cubic InP(111)A/SnSe(100) [Pnma] heterojunction, fit 2 | ML-r²SCAN+rVV10 with HSE06 band edges | valence offset (film less substrate) -0.16 eV
P3121 BiPO4(10-10) on Fd-3m Si(110) | ML-r²SCAN+rVV10 with HSE06 band edges | valence offset (film less substrate) -2.87 eV
Pca21 HfO2(100) on Cmcm Ta3N5(110) | ML-r²SCAN+rVV10 with HSE06 band edges | valence offset (film less substrate) -2.25 eV
PbFCl-type BaHBr(101)/SiC(110) [F4̄3m] heterojunction | ML-r²SCAN+rVV10 with HSE06 band edges | valence offset (film less substrate) -1.03 eV
InSe(0001) [P6₃/mmc]/orthorhombic Ag₂BaSnSe₄(010) heterojunction | ML-r²SCAN+rVV10 with HSE06 band edges | valence offset (film less substrate) -0.66 eV
cubic MgTe₂(110)/monoclinic Cu₂SiSe₃(010) heterojunction | ML-r²SCAN+rVV10 with HSE06 band edges | valence offset (film less substrate) -0.19 eV
F-43m ZnS(110) on P21/c Ca3WO6(001) | ML-r²SCAN+rVV10 with HSE06 band edges | valence offset (film less substrate) 1.71 eV
monoclinic LaNbO₄(010)/trigonal Sm₂O₂Se(011̄1) heterojunction | ML-r²SCAN+rVV10 with HSE06 band edges (remark: 4f levels left out) | valence offset (film less substrate) -2.70 eV
cubic InP(111)B/orthorhombic K₂PtS₂(011) heterojunction | ML-r²SCAN+rVV10 with HSE06 band edges | valence offset (film less substrate) 0.45 eV
TiSi2-type RuAl₂(111)/rhombohedral Ba₂PCl(0001) heterojunction | ML-r²SCAN+rVV10 with HSE06 band edges | valence offset (film less substrate) 1.03 eV
trigonal GaAsO₄(0001)/monoclinic As₂Te₃(001) heterojunction | ML-r²SCAN+rVV10 with HSE06 band edges | valence offset (film less substrate) -3.54 eV
tetragonal Ba₂OTe(001)/tetragonal SnO(001) heterojunction | ML-r²SCAN+rVV10 with HSE06 band edges | valence offset (film less substrate) -0.41 eV
F-43m ZnS(110) on Cmc21 Ge2ON2(110) | ML-r²SCAN+rVV10 with HSE06 band edges | valence offset (film less substrate) 0.94 eV
cubic Ca₃SnO(110)/cubic HfO₂(110) heterojunction | ML-r²SCAN+rVV10 with HSE06 band edges | valence offset (film less substrate) 4.96 eV
rhombohedral Ga₃PO₇(112̄0)/trigonal SiO₂(011̄1) heterojunction | ML-r²SCAN+rVV10 with HSE06 band edges | valence offset (film less substrate) 0.29 eV
R-3m LaSb5O12(10-14) on Cmcm KCuO2(110) | ML-r²SCAN+rVV10 with HSE06 band edges | valence offset (film less substrate) -0.31 eV
Fm-3m Rb2Se(111) on P41212 SiO2(001), fit 2 | ML-r²SCAN+rVV10 with HSE06 band edges | valence offset (film less substrate) 4.88 eV
rock-salt KF(100)/cubic SnTe(110) heterojunction | ML-r²SCAN+rVV10 with HSE06 band edges | valence offset (film less substrate) -4.49 eV
rhombohedral TlBiS₂(0001)/trigonal BaMg₂As₂(0001) heterojunction | ML-r²SCAN+rVV10 with HSE06 band edges | valence offset (film less substrate) -0.24 eV
cubic Xe(110)/cubic GaN(100) heterojunction | ML-r²SCAN+rVV10 with HSE06 band edges | valence offset (film less substrate) -1.85 eV
cubic AlP(110)/zinc-blende AgBr(110) heterojunction | ML-r²SCAN+rVV10 with HSE06 band edges | valence offset (film less substrate) 0.53 eV
tetragonal Sr₄As₂O(001)/rhombohedral NaRhO₂(101̄4) heterojunction | ML-r²SCAN+rVV10 with HSE06 band edges | valence offset (film less substrate) 0.82 eV
P42/mnm MgH2(110) on C2/m As2Te3(001) | ML-r²SCAN+rVV10 with HSE06 band edges | valence offset (film less substrate) -2.41 eV
rhombohedral Ag₃AsSe₃(112̄0)/cubic Si(111) heterojunction | ML-r²SCAN+rVV10 with HSE06 band edges | valence offset (film less substrate) 0.03 eV
monoclinic Bi₂Se₃O₁₀(111̄)/orthorhombic Ba₅Sb₄(100) heterojunction | ML-r²SCAN+rVV10 with HSE06 band edges | valence offset (film less substrate) -3.47 eV
γ-AgI(100)/hexagonal BaAgP(101̄0) heterojunction | ML-r²SCAN+rVV10 with HSE06 band edges | valence offset (film less substrate) -1.71 eV
Cmc21 Si2N2O(110) on R-3m YOF(0001) | ML-r²SCAN+rVV10 with HSE06 band edges | valence offset (film less substrate) 1.44 eV
F-43m ZnSe(100) on I-42d CdGeAs2(101), fit 2 | ML-r²SCAN+rVV10 with HSE06 band edges | valence offset (film less substrate) -0.65 eV
P-1 HfZrO4(001) [baddeleyite (001)] on R-3c GaF3(0001) | ML-r²SCAN+rVV10 with HSE06 band edges | valence offset (film less substrate) 3.04 eV
rhombohedral KDyS₂(101̄4)/cubic SrTiO₃(100) heterojunction | ML-r²SCAN+rVV10 with HSE06 band edges (remark: 4f levels left out) | valence offset (film less substrate) 1.73 eV
cubic C(110)/orthorhombic Sr₂SnS₄(010) heterojunction, fit 2 | ML-r²SCAN+rVV10 with HSE06 band edges | valence offset (film less substrate) -0.20 eV
cubic NaF(100)/hexagonal SrAgP(101̄4) heterojunction | ML-r²SCAN+rVV10 with HSE06 band edges | valence offset (film less substrate) -6.59 eV